Estimated by a model fitted to DFT

## alpha-quartz SiO2 (P3221), Ge on Si's site next to interstitial Li
ML-hybrid DFT (HSE06) results
pair binding energy for (Ge(Si)–Liᵢ)⁻¹ formed from Ge(Si)⁰ + Liᵢ⁻¹ (energy released on pairing): 2.65 eV

## monoclinic HfO2 (P21/c), C on Hf's site next to F on O's site
ML-predicted hybrid DFT (HSE06) results
pair binding energy for neutral pair from neutral constituents (energy released on pairing): 2.18 eV

## zinc blende Si₀.₅Ge₀.₅, complex formed by sulfur on the germanium site and the oxygen interstitial, ordered arrangement of the alloy atoms
ML-estimated hybrid DFT (HSE06) results
pair binding energy for (S(Ge)–Oᵢ)⁺² formed from S(Ge)⁺² + Oᵢ⁰ (energy released on pairing): 0.38 eV

## 4H-carborundum, complex formed by arsenic on the carbon site and sulfur on the carbon site
surrogate hybrid DFT (HSE06) results
pair binding energy for (As(C)–S(C))⁺² formed from As(C)⁺¹ + S(C)⁺¹ (energy released on pairing): -0.47 eV

## wurtzite aluminium nitride (P6₃mc), complex formed by iron on the aluminum site and an aluminum vacancy
surrogate hybrid DFT (HSE06) results
pair binding energy for (Fe(Al)–V(Al))⁻⁴ formed from Fe(Al)⁻¹ + V(Al)⁻³ (energy released on pairing): -1.28 eV

## beta-Ga2O3 (C2/m), Ca on Ga's site next to interstitial N
ML-estimated hybrid DFT (HSE06) results
pair binding energy for (Ca(Ga)–Nᵢ)⁺² formed from Ca(Ga)⁰ + Nᵢ⁺² (energy released on pairing): 0.83 eV

## ordered Hf₀.₅Zr₀.₅O₂ (Pc), complex formed by aluminum on the zirconium site and titanium on the zirconium site, ordered arrangement of the alloy atoms
ML-hybrid DFT (HSE06) results
pair binding energy for neutral pair from neutral constituents (energy released on pairing): 0.2 eV

## alpha-Al2O3 (R-3c), B on Al's site next to Ge on Al's site
ML-predicted hybrid DFT (HSE06) results
pair binding energy for (B(Al)–Ge(Al))⁻¹ formed from B(Al)⁰ + Ge(Al)⁻¹ (energy released on pairing): 0.68 eV

## rutile tin(IV) oxide (P4₂/mnm), complex formed by scandium on the tin site and tungsten on the tin site
ML-hybrid DFT (HSE06) results
pair binding energy for neutral pair from neutral constituents (energy released on pairing): 2.69 eV

## zinc blende indium monophosphide, complex formed by cadmium on the indium site and the lithium interstitial
surrogate hybrid DFT (HSE06) results
pair binding energy for neutral pair from neutral constituents (energy released on pairing): 1.78 eV

## disilicon dinitride oxide (Cmc2₁), complex formed by arsenic on the nitrogen site and sodium on the silicon site
ML-predicted hybrid DFT (HSE06) results
pair binding energy for (As(N)–Na(Si))⁻² formed from As(N)⁰ + Na(Si)⁻² (energy released on pairing): 1.89 eV

## h-BN (P63/mmc), Nb on B's site next to Sr on B's site
ML-estimated hybrid DFT (HSE06) results
pair binding energy for (Nb(B)–Sr(B))⁺¹ formed from Nb(B)⁺¹ + Sr(B)⁰ (energy released on pairing): 2.65 eV

## rutile GeO2 (P42/mnm), As on Ge's site next to C on O's site
ML-predicted hybrid DFT (HSE06) results
pair binding energy for (As(Ge)–C(O))⁺⁵ formed from As(Ge)⁺¹ + C(O)⁺⁴ (energy released on pairing): -0.56 eV

## tetragonal SrTiO3 (I4/mcm), interstitial Cr next to interstitial H
surrogate hybrid DFT (HSE06) results
pair binding energy for EF at the CBM (energy released on pairing): 0.15 eV

## wurtzite GaN (P63mc), Mg on Ga's site next to a vacancy of Ga
estimated hybrid DFT (HSE06) results
pair binding energy for (Mg(Ga)–V(Ga))⁺¹ formed from Mg(Ga)⁰ + V(Ga)⁺¹ (energy released on pairing): 1.01 eV

## wurtzite ZnO (P63mc), Cd on Zn's site next to a vacancy of Zn
surrogate hybrid DFT (HSE06) results
pair binding energy for (Cd(Zn)–V(Zn))⁺² formed from Cd(Zn)⁺¹ + V(Zn)⁺¹ (energy released on pairing): 0.28 eV